Estimated by a model fitted to DFT

## cubic Yb(111) on a trigonal Sc2C(01-11) substrate
ML-estimated r2SCAN+rVV10 results
work of separation: 1.67 J/m^2

## fcc Pt(111) on a cubic LaAlO3(110) substrate
ML-estimated r2SCAN+rVV10 results
remark: this method failed a lab check: work of separation
work of separation: 1.49 J/m^2